Estimated by a model fitted to DFT

3C-SiC in F-43m, B on C's site next to O on Si's site by surrogate HSE06 (remark: shallow levels aren't counted) => charge-state transition level (-/0) referenced to the VBM 1.94 eV
β-Ga2O3 in C2/m, Cl–Se complex (ClO–SeO) by ML-estimated HSE06 (remark: shallow levels aren't counted) => charge-state transition level (+/3+) referenced to the VBM 1.2 eV
cubic diamond (C), Ge on a lattice site paired with a vanadium interstitial by ML-predicted HSE06 (remark: shallow levels aren't counted) => charge-state transition level (0/+) referenced to the VBM 3.42 eV
α-quartz GeO2 in P3121, Mg on Ge's site next to interstitial Cl by ML-predicted HSE06 (remark: shallow levels aren't counted) => charge-state transition level (0/+) referenced to the VBM 1.89 eV